Formula, Symmetry, Case, Method, Remark, Ionization potential (IP) [eV]
CuAuIn2S4, Fmm2, (001) surface, ML-r2SCAN+rVV10, -, 5.65
NaYSiO4, P21/c, (12-1) surface, ML-r2SCAN, -, 5.92
As3 Be4 Ge2 In3 Te4, P2221, (1 1 0)-oriented surface, ML-r2SCAN+rVV10, -, 4.98
NaLi3Sm8Y4Te20, C2/c, (001) surface, ML-r2SCAN, 4f levels left out, 4.96
Ge1 In2 Te1, I-42d, (1 1 0)-oriented surface, ML-r2SCAN+rVV10, -, 4.82
Mn2 Se4 Si1, R-3, (10-14)-oriented surface, ML-r2SCAN, -, 5.53
H3 O3 Y1, P63/m, (10-10)-oriented surface, ML-r2SCAN+rVV10, -, 5.99
Ag3 S3 Y1, R-3, (0001)-oriented surface, ML-r2SCAN, -, 5.49
Ba12 O20 Ti1, P-4, (1 2 0)-oriented surface, ML-r2SCAN, -, 3.08
Os3 S3 Sb2 Te1, P63mc, (11-20)-oriented surface, ML-r2SCAN, -, 4.83
In3CrS6, P-1, (001) surface, ML-r2SCAN+rVV10, -, 6.17
Al1 Li1 O4 Zn2, Pmn21, (1 1 0)-oriented surface, ML-r2SCAN, -, 6.23
B2 Ca3 O12 Ti3, P-62m, (20-21)-oriented surface, ML-r2SCAN, -, 6.13
Cu2 O5 Ru2, C2/m, (0 0 1)-oriented surface, ML-r2SCAN+rVV10, -, 4.98
Au1 Re3 S4, P-1, (0 1 6)-oriented surface, ML-r2SCAN+rVV10, -, 5.36
Zr2GeO6, P2/c, (001) surface, ML-r2SCAN, -, 7.56
Hg1 O6 Se2 Tl2, R-3m, (0001)-oriented surface, ML-PBEsol, -, 5.32
Br2 Ca1, P-3m1, (0001)-oriented surface, ML-r2SCAN+rVV10, -, 7.84
Ga3 O18 Pb2 Sr4 Ta3, Imm2, (1 0 0)-oriented surface, ML-r2SCAN, -, 6.19
ReO3-type CaHfF6, -, (01-12)-oriented surface, ML-r2SCAN, -, 9.62
Cd1 Ra1 Se2, Pca21, (0 1 0)-oriented surface, ML-r2SCAN, -, 5.35
In2 S3, R-3m, (0001)-oriented surface, ML-r2SCAN+rVV10, -, 7.10
Cd1 Na2 S4 Sn1, I-42m, (1 0 3)-oriented surface, ML-r2SCAN+rVV10, -, 5.33
Rb4 Sb3 Sc3 Se8, P-3m1, (0001)-oriented surface, ML-r2SCAN+rVV10, -, 1.89
F8 Na3 Re1, I4/mmm, (1 0 1)-oriented surface, ML-r2SCAN, -, 5.87
At1 La4 O4 Sb1, P2/m, (1 1 -1)-oriented surface, ML-r2SCAN+D4, -, 3.25
I6 Pd1 Sr1, R-3m, (10-11)-oriented surface, ML-r2SCAN, -, 6.22
Al1 Li1 O18 W4 Zr2, I41/amd, (1 0 0)-oriented surface, ML-r2SCAN, -, 8.08
Ba1 S6 Sr1 Zr2, Pmc21, (1 1 1)-oriented surface, ML-r2SCAN+rVV10, -, 5.60
Bi3 Br1 O4, Pnna, (0 0 1)-oriented surface, ML-r2SCAN, -, 6.62
Mn1 O3 Zr1, R-3, (0001)-oriented surface, ML-r2SCAN, -, 4.53
B1 P6 Rb3 Zn2, Pmma, (0 0 1)-oriented surface, ML-r2SCAN, -, 2.34